Estimates, from a fitted model

# ML-estimated bulk modulus [GPa]; ML-estimated thermal conductivity [W/(cm K)]; ML-estimated formation enthalpy [eV/at.]; ML-estimated shear modulus [gigapascals]; ML-estimated highest phonon frequency [meV]
V3Bi7 is 48.1 0.0338 -0.02 21.4 25.1
SrCoSi2O6 is 105 0.0339 -2.90 58 132
CeNi4 is 142 0.181 -0.34 55 35.9
BaAl8Mn2O15 is 130 0.0339 -3.27 54 115
NaC3 is 38.9 0.142 0.16 20.9 290
CuSb2Te4 is 33.1 0.0195 -0.14 14.1 21.0
TmNi4Nb is 168 0.186 -0.39 74 39.5
NaNiZn2F7 is 81 0.0240 -2.61 34.5 70.8
Cd0.75Ga0.25 [P63/mmc] is 53 0.66 -0.01 12.4 17.3
HfVSi is 153 0.246 -0.73 82 49.6
AlBPd2 is 183 0.319 -0.57 64 79.5
Cr2GeO4 is 133 0.0361 -2.06 70 89.6
Sc2InC is 100 0.275 -0.72 58 63.7
ScN2 is 188 0.233 -1.16 115 136
Sm3Au4Ge4 is 103 0.122 -0.71 41.9 25.7
CuSbIO2 is 36.0 0.0138 -0.96 19.2 76.0